Values estimated by a neural network (not first-principles results).

cubic ZnSe(110)/monoclinic HfZrO₄(001) [ferroelectric hafnia (100)] / ML-r²SCAN+rVV10 with HSE06 band edges / valence band lineup (ZnSe measured from HfZrO₄): 2.7 eV
Tl₂Pb₃UTe₆ in #12 / ML-r²SCAN+rVV10 / electron effective mass: 7 m_0
Os(0001) on KCl(110) / ML-r²SCAN+rVV10 with HSE06 band edges / E_c − E_F at the interface: 2.9 eV
triclinic disilver dimolybdate, F(O) defect / ML-hybrid DFT (HSE06) (remark: further charges may be stable) / E(0/+1) - E_VBM: 2.2 eV
non-crystalline Ge₅₈Te₂₃Se₁₉ / ML-hybrid DFT (HSE06) (remark: a learned potential made the glass) / estimated band gap E_g excluding band-tail states: 1.4 eV
HfSn/Si(001) interface / ML-r²SCAN with HSE06 band edges (remark: this method failed a lab check) / E_c − E_F at the interface: 0.3 eV
Ca₃AgGa₂ in #65 / ML-DFT (r2SCAN) / E_form: -0.4 eV atom⁻¹
ZrNi₃/GaN(0001̄) interface / ML-r²SCAN with HSE06 band edges (remark: this method failed a lab check) / E_c − E_F at the interface: 1.0 eV
Ni(111) on zinc blende-type BN(110) / ML-r²SCAN+rVV10 with HSE06 band edges / E_c − E_F at the interface: 3.1 eV
BaPd₃Ga₂ in #191, (101̄2)-oriented surface / ML-DFT (r2SCAN) / workfunction: 3.4 eV
Be₄TiN₄ in #5 / ML-DFT (r2SCAN) / estimated band gap: 2.3 eV
Ti₂CCl₂ contact to monolayer ZrS₃ / ML-r²SCAN+rVV10 / energy per unit area to separate the interface into unrelaxed slabs: 0.3 J/m2
TlSr2TaO6 in Fm-3m / ML-hybrid DFT (HSE06) / E_form: -2.4 eV atom⁻¹
La₂SnSe₅ in #55 / ML-DFT (r2SCAN) / bulk modulus K: 66 GPa
ScMgHfGaB5 in P-3m1 / ML-DFT (r2SCAN) / bulk modulus K: 152 GPa
amorphous Al52Sc28Fe20 oxide / ML-hybrid DFT (HSE06) (remark: a learned potential made the glass) / estimated E_g including tail states: 4.5 eV